# Surrogate-model predictions for possibly hypothetical materials (not simulated directly)

ML-DFT-r2SCAN gives ScNbAs2 (space group R3m) a lightness (L*) of 74.6.
ML-DFT-r2SCAN predicts that MnIr3Al4 (space group Pmmm, No. 47) has a lightness (L*) of 73.5.
ML-DFT-r2SCAN gives GaGe6P3Pt6 (space group I-43m, No. 217) a lightness (L*) of 75.8.
ML-DFT-r2SCAN gives Hf5Ta10Cu4C6 (space group P4/mmm, No. 123) a lightness (L*) of 76.0.
ML-DFT-r2SCAN predicts that Sr3Ag11 (space group Immm, No. 71) has a lightness (L*) of 88.8.
ML-DFT-r2SCAN predicts that Y3Pd2Sn4 (space group C2/m, No. 12) has a lightness (L*) of 74.5.
ML-DFT-r2SCAN gives MnAgAuNi (space group F-43m) a lightness (L*) of 80.0.
ML-DFT-r2SCAN predicts that La2Y2ScAl6Ir (space group I4/mmm, No. 139) has a lightness (L*) of 78.6.
ML-DFT-r2SCAN predicts that Sr3Mg5Ag6 (space group Pm-3m, No. 221) has a lightness (L*) of 90.7.
ML-DFT-r2SCAN gives MgCo6B18Ir2 (space group Cm) a lightness (L*) of 73.9.
ML-DFT-r2SCAN gives La4Nb8Si2Ge4C5 (space group R3m, No. 160) a lightness (L*) of 75.2.
ML-DFT-r2SCAN predicts that Hf8Re13B12 (space group R-3m, No. 166) has a lightness (L*) of 77.3.
ML-r2SCAN+rVV10 gives KPb15Se16 (space group Im-3m, No. 229) a lightness (L*) of 75.9.
ML-DFT-r2SCAN predicts that Y3Mg2In3SnH3 (space group P1) has a lightness (L*) of 79.7.
ML-DFT-r2SCAN predicts that LaPd4Cu (space group P-6m2, No. 187) has a lightness (L*) of 80.5.
ML-DFT-r2SCAN predicts that Zr3Ni4Si4 (space group Immm, No. 71) has a lightness (L*) of 75.9.
ML-DFT-r2SCAN gives Sc13Ni14PdRh4 (space group R-3m) a lightness (L*) of 76.9.
ML-DFT-r2SCAN predicts that Hf3Ti4Nb4V3Ge4 (space group P-62m, No. 189) has a lightness (L*) of 79.4.
ML-DFT-r2SCAN predicts that CrSiB (space group P21/m) has a lightness (L*) of 74.2.
ML-DFT-r2SCAN predicts that VW2Sc (space group P4_2/mmc, No. 131) has a lightness (L*) of 80.7.
ML-DFT-r2SCAN gives Zr3Rh2PdIn2Os (space group Amm2, No. 38) a lightness (L*) of 77.4.
ML-DFT-r2SCAN gives NbTaNi (space group Fmmm, No. 69) a lightness (L*) of 82.0.
ML-DFT-r2SCAN gives CuAgMg4 (space group Cmmm, No. 65) a lightness (L*) of 91.9.
ML-DFT-r2SCAN gives Nd2LaZnC (space group P4/mmm, No. 123) a lightness (L*) of 77.1.
ML-DFT-r2SCAN predicts that Ag2MgInS4 (space group I-4) has a lightness (L*) of 42.1.
ML-DFT-r2SCAN predicts that MgAu5Hf4 (space group P4/mmm, No. 123) has a lightness (L*) of 78.3.
ML-DFT-r2SCAN predicts that Mg10Sc11In4CuRh6 (space group P4/mmm, No. 123) has a lightness (L*) of 78.4.
ML-DFT-r2SCAN predicts that Y2Rh4CuAl3 (space group P-4m2, No. 115) has a lightness (L*) of 80.1.
ML-DFT-r2SCAN gives ScPdAl2 (space group P4/mmm) a lightness (L*) of 76.7.
ML-DFT-r2SCAN gives Ca2CrPt4Ge3 (space group P3c1) a lightness (L*) of 76.9.
ML-DFT-r2SCAN gives ordered Cr9Sn2.25Ge0.75BiPt3 (space group R3m, No. 160) a lightness (L*) of 77.4.
ML-DFT-r2SCAN gives Pd3Ge5 (space group P-62m, No. 189) a lightness (L*) of 84.5.